{"compound": "magnesium indium oxide (MgIn2O4)", "space_group": "Cmce, No. 64", "system": "at T = 300 K", "method": "ML-r2SCAN meta-GGA", "isotopically pure lattice thermal conductivity [W/m·K]": 14.1}
{"compound": "Sc4IrInAl2", "space_group": "R-3m, No. 166", "method": "ML-r2SCAN meta-GGA", "formation energy from the elements [eV atom⁻¹]": -0.65}
{"compound": "Y2Rh5B4", "space_group": "Fmmm, No. 69", "method": "ML-r2SCAN meta-GGA", "shear modulus [GPa]": 100}
{"compound": "AgAsO2", "space_group": "Pna21, No. 33", "method": "ML-HSE06 hybrid DFT", "predicted band gap [eV]": 3.32}
{"compound": "amorphous Al73Y19Si8 oxide", "method": "an ML model of a learned potential", "density [g cm⁻³]": 3.38}
{"compound": "YGdMoO6", "space_group": "P21/c, No. 14", "method": "ML-r2SCAN meta-GGA", "predicted band gap [eV]": 2.94}
{"compound": "amorphous Ge25Sb17Si4Te42Se12", "method": "an ML model of a learned potential", "density [g cm⁻³]": 5.30}
{"compound": "Pb2ZrTiO6(110) [perovskite (100)]/DyH2(111)", "method": "ML-r2SCAN+rVV10", "remark": "this method failed a lab check", "interfacial work of separation [J m-2]": 1.78}